Surrogate-model predictions

| compound | space group | system | theory | remark | result |
|---|---|---|---|---|---|
| monoclinic ZrO2 | - | interstitial Mn next to Se substituting for O | ML-HSE06 | shallow levels aren't counted | 0/-1 level, VBM-referenced 4.53 eV |
| wurtzite ZnO | - | C_O-Si_Zn pair | ML-HSE06 | shallow levels aren't counted | +2/+1 level, VBM-referenced 0.61 eV |
| monoclinic HfO2 | - | substitutional Lu on the Hf site and a single Cd atom replacing Hf on neighbouring sites | ML-HSE06 | shallow levels aren't counted | -1/-3 charge-state transition energy above the VBM 1.53 eV |
| α-Al2O3 | - | O atom at an interstitial site beside Ca at an Al site | estimated HSE06 | shallow levels aren't counted | E(+1/0) − E_VBM 0.91 eV |
| cubic Y2O3 | - | single Ge atom replacing Y immediately neighbouring Sc on the Y sublattice | ML-estimated HSE06 | shallow levels aren't counted | +2/+1 level, VBM-referenced 0.6 eV |
| wurtzite AlN | P63mc | C_N-Se_N complex | surrogate HSE06 | shallow levels aren't counted | transition level above valence band (+1/0) 1.4 eV |
| germanium (Ge) | - | tellurium substitutional neighboring vanadium at an interstitial site | ML-estimated HSE06 hybrid DFT | shallow levels aren't counted | (2+/1+) defect level above the top of the valence band 0.38 eV |
| wurtzite GaN | - | vacant Ga site as a nearest neighbour of the Li_Ga substitutional defect | estimated HSE06 | shallow levels aren't counted | -3/-4 level relative to the VBM 2.61 eV |
| SiGe, ordered as zinc blende (the real alloy is random) | - | Ga on Ge's site next to La on Si's site | ML-predicted HSE06 | shallow levels aren't counted | energy of the -1/-2 transition above the valence band top 1.05 eV |
| cuprite Cu2O | - | Ag on Cu's site next to C on O's site | estimated HSE06 | shallow levels aren't counted | transition level above valence band (+1/0) 0.41 eV |
| HfZrO4 | Pc | K on Hf's site next to interstitial H, an ordered alloy | ML-predicted HSE06 | shallow levels aren't counted | thermodynamic +2/+1 level above the valence band 0.88 eV |
| β-Si3N4 | - | nearest-neighbour configuration of O substituting for N and a single Zr atom replacing Si | surrogate HSE06 | shallow levels aren't counted | transition level above valence band (+1/-1) 3.73 eV |